Surrogate-model predictions (not first-principles results).

| formula | space group | functional | mean intraband plasma frequency [eV] |
|---|---|---|---|
| hexagonal GeTaN2 | P63/mmc | ML-r2SCAN, from the Fermi surface | 5.24 |